Neural-network predictions for real and hypothetical materials (not calculations).

BaHfV2O8 (I-4m2) by ML-r2SCAN -> frequency of the uppermost LO branch as q → 0 982 1/cm
Zn3CrN4 (Pmn2_1) by ML-r2SCAN -> maximum thin-film energy harvesting figure of merit 3.46 GPa